Estimates, from a fitted model

Columns: ML-estimated ε_∞; ML-estimated Debye temperature [K]; ML-estimated atomic volume [Å³ per atom]; ML-estimated highest phonon frequency [cm⁻¹]; ML-estimated thermal conductivity [W m⁻¹ K⁻¹]
cubic Hf0.89Y0.11O1.9 (Fm-3m): 4.49 450 11.57 768 2.7
Zr2SiS6: 6.9 281 22.3 530 3.6
Hf0.6Y0.4O1.9: 4.15 497 12.58 809 2.4
RbCo(MoO4)2: 3.60 269 16.90 958 2.2
Sr2Zn2Al12O22: 2.65 557 12.68 938 3.7
Co2Re3O8: 6.1 382 10.83 749 5.0
Ba2Y4Sc2Te3S8: 6.5 265 26.3 344 1.2
NaSb0.92Nb0.08O3: 3.11 435 12.89 798 3.8